# Values estimated by a neural network for materials that may not exist (not simulated directly)

ClTaAuN [P3̄m1] / ML-r²SCAN, quasi-harmonic to first order / mean linear thermal expansion at 300 K by r2SCAN 12.1 10⁻⁶/K